MgPd7As2Te2 (space group I4/mmm); ML-r2SCAN; interband imaginary permittivity ε″ at 1.5 eV 32.6
Ca2AlC (space group No. 166); ML-r2SCAN; density of states at the Fermi level with spin-orbit coupling 0.487 per eV per atom